Estimates, from a fitted model

# ML-estimated band-gap energy [eV]
Ni2Se3O8: 4.09
Gd2CoCrO6: 1.38
Zn0.951Ag0.0021Cu0.012S [F-43m]: 3.52
CdBi2P4Se12: 1.37
CsLuO2: 4.64
C4Cl21K3Tb10: 2.30
MgBrH: 5.39
Y1.4In0.6O3: 4.43
Rb4Bi2CaCl12: 3.22
Ba2As1.35Sc0.65Se5: 1.40
Ge0.9Sn0.1S: 1.51
YAgS2: 2.59
Ca4Ge3Se9Cl2: 2.22
BaSiGeO5: 5.45
Li2VO(SeO4)2: 2.90
BiNaO4Ti: 3.22